Properties predicted by machine learning for known or invented materials:

ordered Sr0.125Ca0.875InSnIr (No. 174) was studied in ML-r2SCAN meta-GGA, where its shear modulus μ equals 36 GPa.
the ordered K3OBr0.5Cl0.5 (201) surface (No. 65) was studied in ML-r2SCAN+rVV10, where its E_vac − E_VBM equals 2.4 eV.
Within ML-HSE06+SOC, the In0.0625Ga0.9375As0.8125Sb0.1875/In0.625Al0.375As heterojunction, (110) orientation, at the in-plane lattice constant of InP (remark: this method failed a lab check) is found to have a CBM of In0.625Al0.375As relative to In0.0625Ga0.9375As0.8125Sb0.1875 of 0.3 eV.
Within ML-r2SCAN meta-GGA, lithium molybdenum tungsten oxide (Li2MoWO5) (No. 35) is found to have a me* of 2.1 mₑ.
Within ML-r2SCAN+rVV10, Ta2O4(CO3) (No. 15) is found to have a valence-band hole effective mass of 4 mₑ.
MgIn2HfN4 (I-4) was studied in ML-r2SCAN meta-GGA, where its E_form equals -0.8 eV/atom.
Within ML-HSE06 hybrid DFT, magnesium tantalum selenide (Mg3Ta2Se8) (No. 64) is found to have an electronic dielectric constant of 6.6.
amorphous Hf49Mg33Ti15Si3 oxide was studied in ML-r2SCAN+rVV10 (remark: a learned potential made the glass), where its ρ equals 6.8 g/cm³.